{"compound": "YPSe4", "space_group": "I-4", "method": "ML-DD-r2SCANH with spin-orbit coupling", "estimated band gap [eV]": 2.6}
{"compound": "Sc2Ge2Se5", "space_group": "P-3m1", "method": "ML-G0W0 with spin-orbit coupling", "estimated band gap [eV]": 1.2}
{"compound": "RbNaLu2Sn3O7", "space_group": "P-1", "method": "ML-HSE", "estimated band gap [eV]": 2.5}
{"compound": "P2O5", "space_group": "Fdd2", "method": "ML-GW (G0W0 from r2SCAN)", "estimated band gap [eV]": 9.7}
{"compound": "Cs2AuTe2", "space_group": "C2/m", "method": "ML-HSE", "estimated band gap [eV]": 1.2}
{"compound": "Ba3HfSe5", "space_group": "P4/mbm", "method": "ML-HSE", "estimated band gap [eV]": 1.5}
{"compound": "Pb2ScNbO6", "space_group": "Pa-3", "method": "ML-HSE", "estimated band gap [eV]": 3.7}
{"compound": "SiTeS", "space_group": "Pbam", "method": "ML-DD-r2SCANH with spin-orbit coupling", "estimated band gap [eV]": 2.7}
{"compound": "Bi5Pr3O12", "space_group": "R-3", "method": "ML-HSE", "remark": "4f levels left out", "estimated band gap [eV]": 3.7}
{"compound": "Cd2GeSiP4", "space_group": "I-4", "method": "ML-HSE", "estimated band gap [eV]": 2.1}
{"compound": "In7Ta3O18", "space_group": "P1", "method": "ML-HSE", "estimated band gap [eV]": 3.8}
{"compound": "GaAgTeAs2Se4", "space_group": "Cc", "method": "ML-GW (G0W0 from r2SCAN)", "estimated band gap [eV]": 1.5}
{"compound": "In4SiCN4", "space_group": "Cmc21", "method": "ML-HSE", "estimated band gap [eV]": 1.4}
{"compound": "Sr2Bi2O5", "space_group": "P2_1/c", "method": "ML-HSE", "estimated band gap [eV]": 3.0}
{"compound": "CdBeTe2", "space_group": "I-42d", "method": "ML-GW (G0W0 from r2SCAN)", "estimated band gap [eV]": 3.1}
{"compound": "CuSbP", "space_group": "I2_12_12_1", "method": "ML-QSGW", "estimated band gap [eV]": 0.5}